A fitted model's guesses for possibly hypothetical materials (not calculations):

compound, space group, case, method, κ_L at 100 nm grain size [W/mK]
tetragonal Nb5Ta6Mg12O40, "I-42m, no. 121", at 300 K, ML-DFT-r2SCAN, 2.8
Fr6Co3F13, P-3m1, at 300 K, ML-r²SCAN+U, 0.6
triclinic C3H9IN6O, "P-1, no. 2", at 300 K, ML-DFT-r2SCAN, 1.3
orthorhombic CrYS3, "Pnma, no. 62", at 300 K, ML-DFT-r2SCAN, 2.4
monoclinic Mg2Ge2AsP3, "C2, no. 5", at 300 K, ML-r²SCAN+rVV10, 7
Ag3I8, P21/c, at 300 K, ML-DFT-r2SCAN, 0.33
orthorhombic Mg6K5CsF18, "Cmcm, no. 63", at 300 K, ML-r²SCAN+rVV10, 1.7
tetragonal TiCu4Te4, "I-42m, no. 121", at 300 K, ML-DFT-r2SCAN, 1.9
triclinic UZrNd3Cl3O8, "P-1, no. 2", at 300 K, ML-DFT-r2SCAN, 1.8
BiTa3O9, Pnma, at 300 K, ML-DFT-r2SCAN, 2.2
Ba2Ge3O8, P21, at 300 K, ML-DFT-r2SCAN, 0.9
CdZn2S3, Cc, at 300 K, ML-DFT-r2SCAN, 4.0
SrLiFeO6, P312, at 300 K, ML-DFT-r2SCAN, 3.7
monoclinic GdYO4, "P2/c, no. 13", at 300 K, ML-DFT-r2SCAN, 6
rhombohedral strontium magnesium fluoride, "R-3m, no. 166", at 300 K, ML-DFT-r2SCAN, 2.9
monoclinic CH4CuN3, "P21/c, no. 14", at 300 K, ML-r²SCAN+rVV10, 1.8